Compound; Theory; Remark; Estimated optical band gap Eg from the Tauc plot [eV]
a-(ZrO2)0.883(Al2O3)0.084(Ta2O5)0.034; ML-r2SCAN with HSE06's shift; "a learned potential made the glass; this method failed a lab check"; 5.1
a-Si22Te47S31 (at.%); ML-r2SCAN with HSE06's shift; "a learned potential made the glass; this method failed a lab check"; 0.9
a-(Al2O3)0.297(SnO2)0.438(In2O3)0.18(Ga2O3)0.086; ML-r2SCAN with HSE06's shift; "a learned potential made the glass; this method failed a lab check"; 3.0
a-(HfO2)0.637(ZrO2)0.264(Y2O3)0.099; ML-r2SCAN with HSE06's shift; "a learned potential made the glass; this method failed a lab check"; 5.3
a-(In2O3)0.299(HfO2)0.403(BaO)0.221(WO3)0.078; ML-r2SCAN with HSE06's shift; "a learned potential made the glass; this method failed a lab check"; 3.8
a-ZrO2–HfO2 (60 mol% ZrO2, 40 mol% HfO2); ML-r2SCAN with HSE06's shift; "a learned potential made the glass; this method failed a lab check"; 5.1
amorphous P18Se82; ML-r2SCAN with HSE06's shift; "a learned potential made the glass; this method failed a lab check"; 1.5
a-Al0.27La0.27Zr0.23Ti0.23O0.976N0.503; ML-r2SCAN with HSE06's shift; "a learned potential made the glass; this method failed a lab check"; 3.5
amorphous Hf68Al18Y14 oxide; ML-r2SCAN with HSE06's shift; "a learned potential made the glass; this method failed a lab check"; 5.6
amorphous B72Si28 oxynitride with 11% N; ML-r2SCAN with HSE06's shift; "a learned potential made the glass; this method failed a lab check"; 6.1
a-Ti16Sb15S69 (at.%); ML-r2SCAN with HSE06's shift; "a learned potential made the glass; this method failed a lab check"; 1.7
a-Si0.89Ba0.11O1.422N0.312; ML-r2SCAN with HSE06's shift; "a learned potential made the glass; this method failed a lab check"; 5.6
amorphous Si57O23Ba20 oxide; ML-r2SCAN with HSE06's shift; "a learned potential made the glass; this method failed a lab check"; 6.3
a-(Al2O3)0.76(B2O3)0.12(P2O5)0.12; ML-r2SCAN with HSE06's shift; "a learned potential made the glass; this method failed a lab check"; 6.2
a-(Al2O3)0.364(HfO2)0.485(Y2O3)0.152; ML-r2SCAN with HSE06's shift; "a learned potential made the glass; this method failed a lab check"; 5.8
a-In57Ge43 (at.%); ML-r2SCAN with HSE06's shift; "a learned potential made the glass; this method failed a lab check"; 0.3